Surrogate-model predictions

Calculations on Fm-3m NaI(110) on F-43m CdTe(110) with surrogate r2SCAN+rVV10 yield a W_sep of 0.46 J m⁻².

Calculations on Pm-3n Nb3Au(111) on P21/m Pt6Si5(001) with surrogate r2SCAN+rVV10 yield a W_sep of 3.92 J m⁻².

Calculations on P-31m BaSb2O6(11-20) on Pnnm FeSe2(001) with surrogate r2SCAN+rVV10 yield a W_sep of 1.32 J m⁻².

With surrogate r2SCAN+rVV10, we obtain for C2/m Ga2O3(100) on Fm-3m AgBr(110) a W_sep of 0.49 J m⁻².

With surrogate r2SCAN+rVV10, we obtain for Cu2ZnSiTe4(110) covered by YB6(110) (remark: this method failed a lab check: work of separation) a W_sep of 1.36 J m⁻².

With surrogate r2SCAN+rVV10, we obtain for I4/mmm ZrH2(101) on Im-3m Mo(110) a W_sep of 3.52 J m⁻².

With surrogate r2SCAN+rVV10, we obtain for ThSe(100) covered by Cr2AlC(10-10) a W_sep of 1.49 J m⁻².

With surrogate r2SCAN+rVV10, we obtain for LaYO3(110) covered by Ta5B6(010) (remark: this method failed a lab check: work of separation) a W_sep of 1.53 J m⁻².

With surrogate r2SCAN+rVV10, we obtain for Cmcm ZrSi(001) on Pm-3n V3Sn(100) a W_sep of 3.79 J m⁻².

With surrogate r2SCAN+rVV10, we obtain for SrBiO3(011) covered by SrIn2P2(0001) a W_sep of 1.3 J m⁻².

Calculations on Pd(111) in contact with NbSi2(0001) (C40 type) with surrogate r2SCAN+rVV10 (remark: this method has passed no lab check, and failed one on pairs that react) yield a W_sep of 4.34 J m⁻².

With surrogate r2SCAN+rVV10, we obtain for ScSb(100) covered by Ti3AlC2(0001) a W_sep of 2.73 J m⁻².

With surrogate r2SCAN+rVV10, we obtain for OsP2(010) covered by LaSe(100) (remark: this method failed a lab check: work of separation) a W_sep of 1.93 J m⁻².

With surrogate r2SCAN+rVV10, we obtain for Pm-3m YPd3(111) on Fm-3m Pd(111) a W_sep of 3.53 J m⁻².

With surrogate r2SCAN+rVV10, we obtain for ZnO(11-20) covered by Cs2PtC2(10-10) a W_sep of 0.58 J m⁻².

With surrogate r2SCAN+rVV10, we obtain for I-42d ZnCN2(110) on Pnnm FeAs2(001) a W_sep of 1.04 J m⁻².

With surrogate r2SCAN+rVV10, we obtain for Pnma Nb2C(100) on P3121 Se(10-10) (remark: this method failed a lab check: work of separation) a W_sep of 3.78 J m⁻².

With surrogate r2SCAN+rVV10, we obtain for MgB4(101) covered by TaNi3(010) (remark: this method failed a lab check: work of separation) a W_sep of 4.08 J m⁻².

Calculations on K2O(111) covered by hexagonal YSi2(11-20) with surrogate r2SCAN+rVV10 (remark: this method failed a lab check: work of separation) yield a W_sep of 0.37 J m⁻².

Calculations on Ge2ON2(100) covered by PdCu3(111) with surrogate r2SCAN+rVV10 (remark: this method failed a lab check: work of separation) yield a W_sep of 2.27 J m⁻².

With surrogate r2SCAN+rVV10, we obtain for FeBO3(0001) covered by SrMg2Bi2(0001) a W_sep of 1.46 J m⁻².

With surrogate r2SCAN+rVV10, we obtain for R3m NiS(10-11) on P63mc Ru7B3(10-10) a W_sep of 2.88 J m⁻².

With surrogate r2SCAN+rVV10, we obtain for cubic HfO2(111) covered by PbF4(001) a W_sep of 0.69 J m⁻².

With surrogate r2SCAN+rVV10, we obtain for LiF(100) covered by SrPd2(100) (remark: this method failed a lab check: work of separation) a W_sep of 0.54 J m⁻².